a-Fe₀.₆₄B₀.₁₅Mo₀.₁₁Hf₀.₁ by ML-r²SCAN (remark: a learned potential made the glass; the modulus is about 15% above a fully relaxed glass's) → Young's modulus 152 GPa
magnesium silicon arsenide (MgSiAs₂) (Pna2₁, no. 33), As self-interstitial (Asᵢ) by ML-r2SCAN with HSE06 band edges (remark: further charges may be stable) → transition level above valence band (0/-1) 1.05 eV
cubic PbSe (111) on top of orthorhombic Cu₂MgSiS₄ (010) by ML-r2SCAN+rVV10 with HSE06 band edges → valence offset (film less substrate) 1.95 eV
Sb₂OSe₂ (R3̄m, no. 166), (011̄5) face, from the bulk band edges by ML-HSE06 → ionization potential 4.81 eV
CoGaSn (I4/mmm), (001) surface by ML-r²SCAN → work function 4.42 eV
VNiSi₂O₆ (C2/c, no. 15), Ni vacancy (v_Ni) diffusion, ion charge: 1, path: the easiest by ML-r2SCAN+U on a learned potential's paths → migration barrier 1.89 eV
amorphous Si68Mg32 oxynitride with 50% N by ML-r2SCAN+rVV10 (remark: a learned potential made the glass) → formation energy -2.00 eV/atom
Pt₃Ba on top of a-HfO₂ by ML-r²SCAN (remark: a learned potential made the glass) → unrelaxed work of separation 1.78 J/m²